Surrogate-model predictions for real and hypothetical materials (not first-principles results)

1. Cr₅Si₂ [I4/mmm, #139], (110) surface: ML-RPBE adsorption energy of S by RPBE -2.09 eV
2. AcInMg₂ [Fm3̄m, #225], (110) surface: ML-RPBE adsorption energy of H by RPBE -0.44 eV
3. Au₁₄CrSb [Amm2, #38], (100) surface: ML-RPBE adsorption energy of H by RPBE 0.22 eV
4. ordered VGe₀.₇₅Si₀.₂₅ [P4/mmm, #123], (110) surface: ML-BEEF-vdW, on RPBE's structures adsorption energy of COOH by BEEF-vdW -1.00 eV
5. HfP₄Sc₃ [Cmmm, #65], (201) surface: ML-RPBE adsorption energy of S by RPBE -0.58 eV
6. Li₂NbO₄Ta [Pm, #6], (001) surface: ML-RPBE adsorption energy of N by RPBE 0.81 eV
7. Pt₃Sb₅Sn [P2/m, #10], (110) surface: ML-RPBE adsorption energy of S by RPBE 0.00 eV
8. Ag9Al4 [P-43m], (110) surface: ML-BEEF-vdW, on RPBE's structures adsorption energy of S by BEEF-vdW -1.46 eV
9. GeLi₂S₄Zn [Pna2₁, #33], (100) surface: ML-BEEF-vdW, on RPBE's structures adsorption energy of CO by BEEF-vdW -0.34 eV
10. Mg4ZrGa3 [R-3m], (01-12) surface: an ML model of the study of adsorption in HSE06+D4 (starting from r2SCAN's structures) adsorption energy of N by HSE06+D4 -1.07 eV
11. CSc₂SnTi [P4/mmm, #123], (100) surface: ML-RPBE adsorption energy of O by RPBE -3.10 eV
12. CaGe₂S₆ [P4/mmm, #123], (112) surface: ML-r²SCAN adsorption energy of H by r2SCAN -0.15 eV
13. FeSe₅Zn₄ [R3m, #160], (022̄1) surface: ML-RPBE adsorption energy of N by RPBE 1.95 eV
14. Mn₂NiSi₃ [P4₁32, #213], (110) surface: ML-RPBE adsorption energy of H by RPBE -0.33 eV
15. As₃SZr₃ [I4̄3m, #217], (100) surface: ML-RPBE adsorption energy of CO by RPBE -0.57 eV
16. AsCuLi [P6̄m2, #187], (0001) surface: ML-RPBE adsorption energy of H by RPBE 0.25 eV